Estimates for ideal, clean interfaces

Compound; Theory; Remark; Work of separation [J/m²]
TaN-terminated Ta₂N(−12−11)–Ir(001) interface; ML-r2SCAN+rVV10; this method has passed no lab check, and failed one on pairs that react; 6.02
tetragonal Ta₂Se(001)/tetragonal PdHg(101) interface; ML-r2SCAN+rVV10; -; 0.8
tetragonal Hf₃Ge₂(110)/monoclinic Ta₆S(001) interface; ML-r2SCAN+rVV10; -; 4.5
Fm-3m Pd(100) on P63/mmc Li3As(0001); ML-r2SCAN+rVV10; this method failed a lab check: work of separation; 1.96
cubic DyH₂(111)/hexagonal Ru₇B₃(0001) interface; ML-r2SCAN+rVV10; -; 3.5
R-3m As(0001) on Pm-3m ScPt3(111); ML-r2SCAN+rVV10; -; 1.86
cubic Ca(111)/orthorhombic AgCuS(100) interface; ML-r2SCAN+rVV10; this method failed a lab check: work of separation; 2.21
cubic Ca(100)/β-WP₂(010) interface; ML-r2SCAN+rVV10; -; 2.24
cubic TiN(100)/rhombohedral Bi₄Se₃(0001) interface; ML-r2SCAN+rVV10; -; 0.64
cubic V₃Ge(100)/WC-type MoP(0001) interface; ML-r2SCAN+rVV10; -; 4.83
orthorhombic ZrSi(001)/AlB2-type ThNi₂(10-11) interface; ML-r2SCAN+rVV10; -; 2.99
orthorhombic Ni₂Ge(001)/hexagonal Mg(10-11) interface; ML-r2SCAN+rVV10; -; 2.98
C2 Ni5Ge3(100) on P6/mmm SrPd5(0001); ML-r2SCAN+rVV10; -; 3.4
tetragonal Hf₃Ge₂(100)/orthorhombic Y₄C₅(110) interface; ML-r2SCAN+rVV10; -; 3.29
F-43m BeS(110) on Pnma Sr2Ge(100); ML-r2SCAN+rVV10; -; 0.6
rutile RuO₂(110)/antifluorite Na₂Te(111) interface; ML-r2SCAN+rVV10; this method failed a lab check: work of separation; 0.64